{"formula": "Sr2InGaSe5", "sg": "R-3", "xc": "ML-r2SCAN and r2SCAN+rVV10", "εs": 15.2}
{"formula": "SrZnVF6", "sg": "P312", "xc": "ML-r2SCAN+U and HSE06", "εs": 6.52}
{"formula": "Gd3NbO7", "sg": "P-1, #2", "xc": "ML-r2SCAN meta-GGA", "εs": 41.1}
{"formula": "GaZr2NbO8", "sg": "I-42m", "xc": "ML-r2SCAN meta-GGA", "εs": 34.2}
{"formula": "arsenopyrite-type RuSbS", "xc": "ML-r2SCAN and r2SCAN+rVV10", "εs": 25.4}
{"formula": "Li2MgSiS4", "sg": "Pmn21", "xc": "ML-r2SCAN meta-GGA", "εs": 6.41}
{"formula": "LiB3O5", "sg": "Pna21, #33", "xc": "ML-r2SCAN meta-GGA", "εs": 5.63}
{"formula": "MgMoO3", "sg": "Fddd", "xc": "ML-r2SCAN+U and HSE06", "εs": 14.4}
{"formula": "ZrCrO5", "sg": "R3", "xc": "ML-r2SCANh", "εs": 14.2}
{"formula": "NbV3O8", "sg": "Cm", "xc": "ML-r2SCAN+U, with HSE06's ε∞", "εs": 16.4}
{"formula": "Li3PSe4", "sg": "Pmn21, #31", "xc": "ML-r2SCAN meta-GGA", "εs": 6.8}
{"formula": "MgBeZnSe5S4", "sg": "Pna21, #33", "xc": "ML-r2SCANh", "εs": 7.6}